Formula & Theory & Remark & Formation energy [eV/atom] \\
\hline
amorphous TeO$_2$–PbO (54 mol% TeO$_2$, 46 mol% PbO) & ML-r2SCAN+rVV10 & a learned potential made the glass & -1.18 \\
Al$_{84}$P$_{16}$ glass (at.%) & ML-DFT-r2SCAN & a learned potential made the glass & -0.08 \\
amorphous Sb70Al30 oxynitride with 60% N & ML-r2SCAN+rVV10 & a learned potential made the glass & -1.02 \\
amorphous SiO$_2$–Na$_2$O–Al$_2$O$_3$ (87 mol% SiO$_2$, 8.5 mol% Na$_2$O, 4.5 mol% Al$_2$O$_3$) & ML-r2SCAN+rVV10 & a learned potential made the glass & -2.94 \\